A fitted model's guesses for real and hypothetical materials (not simulated directly).

At the ML-PBEsol+U level, Er$_{2}$NiO$_{4}$ (space group I4/mmm, tetragonal) shows an ε$_{s}$ of 41.3.
According to ML-r²SCAN, Na$_{5}$(PO$_{4}$)Se (space group P4/nmm, tetragonal) has an ε$_{s}$ of 7.5.